Estimates for ideal, clean interfaces

Ni₃N (101̄1)/Ru (101̄1) by ML-predicted r²SCAN+rVV10 -> work of separation 4.52 J/m²
Sr (101̄0)/WS₂ (0001) by ML-predicted r²SCAN+rVV10 (remark: this method failed a lab check: work of separation) -> work of separation 1.02 J/m²
Pt₃Si (110)/SrGa₄O₇ (100) by ML-predicted r²SCAN+rVV10 (remark: this method failed a lab check: work of separation) -> work of separation 2.27 J/m²
CoSn₂ (100)/SrF₂ (111) by ML-predicted r²SCAN+rVV10 (remark: this method failed a lab check: work of separation) -> work of separation 0.26 J/m²
P4/mbm Ta3B2(100) on R-3m CuInO2(01-12) by ML-predicted r²SCAN+rVV10 (remark: this method failed a lab check: work of separation) -> work of separation 3.19 J/m²
MnIr (112)/BaAg₂ (121) by ML-predicted r²SCAN+rVV10 -> work of separation 2.29 J/m²
Fd-3m LiGa(111) on R-3m RbNdS2(10-11) by ML-predicted r²SCAN+rVV10 (remark: this method failed a lab check: work of separation) -> work of separation 0.57 J/m²
P4/mbm Mo3B2(110) on P63/mmc MoTe2(0001) by ML-predicted r²SCAN+rVV10 (remark: this method failed a lab check: work of separation) -> work of separation 1.67 J/m²
Ti₂O₃ (112̄0)/tetragonal GeO₂ (100) by ML-predicted r²SCAN+rVV10 (remark: this method failed a lab check: work of separation) -> work of separation 2.99 J/m²
Ga₂AsP (001) [zincblende (100)]/DyCl₃ (001) by ML-predicted r²SCAN+rVV10 -> work of separation 0.23 J/m²
NdPt₂ (100)/Zr₂InN (0001) by ML-predicted r²SCAN+rVV10 -> work of separation 3.73 J/m²
Cu₂O (110)/K₂UO₄ (001) by ML-predicted r²SCAN+rVV10 -> work of separation 1.01 J/m²